These calculated values have been blurred a little, so none is exact

Compound & Symmetry & System & Functional & Association energy (E$_{F}$ at the CBM, energy released on pairing) [eV] \\
\hline
monoclinic HfO2 & P21/c & Ba on Hf's site next to Nb on Hf's site & approximate HSE & 0.11 \\